formula	symmetry	method	band gap Eg including spin-orbit coupling (r2SCAN) [eV]
Fr2GeB4O9	C2	ML-r²SCAN+SOC	4.7
Ca3In2O5I2	I4/mmm	ML-r²SCAN+SOC	1.9